Approximate values: calculated results with some random noise added.

For a Mg–C defect pair (Mg_Si–C_Si) in low quartz (SiO2) (remark: C_Si–Mg_Si can rearrange into a lower defect; the host may rearrange around Mg_Si(0)), the Eb (neutral defects, positive means attraction) at the approximate HSE06 level of theory is 1.17 eV.
What does approximate HSE06 give for the Eb (neutral defects, positive means attraction) of Ta on W's site next to a vacancy of S in 2H-WS2 (P63/mmc)? 0.30 eV.
Evaluating the Eb (neutral defects, positive means attraction) for an In–In defect pair (In_Ge–In_Ge) in diamond-cubic Ge with approximate HSE06 gives about -0.4 eV.
What does approximate HSE06 give for the Eb (neutral defects, positive means attraction) of N on O's site next to a vacancy of O in β-Ga2O3 (C2/m)? about 0.6 eV.
As for a H–Ga defect pair (H_i–Ga_As) in ZB GaAs, the Eb (neutral defects, positive means attraction) with approximate HSE06 comes out at about 2.08 eV.
Evaluating the Eb (neutral defects, positive means attraction) for a C–C defect pair (C_O–C_O) in monoclinic Ga2O3 with approximate HSE06 gives about 1.4 eV.
We report the approximate HSE06 Eb (neutral defects, positive means attraction) for a Zn–C defect pair (Zn_Al–C_N) in wurtzite AlN (P6_3mc) as 1.49 eV.
The approximate HSE06 functional places the Eb (neutral defects, positive means attraction) for C on B's site next to interstitial H in BN (F-43m) at about 4.57 eV.
The approximate HSE06 prediction for the Eb (neutral defects, positive means attraction) of a Ga–B defect pair (Ga_Si–B_Si) in 4H-SiC is 0.65 eV.
At the approximate HSE06 level, the Eb (neutral defects, positive means attraction) for a Cu–Sn defect pair (Cu_i–Sn_Si) in diamond cubic Si (Fd-3m) is about -0.1 eV.
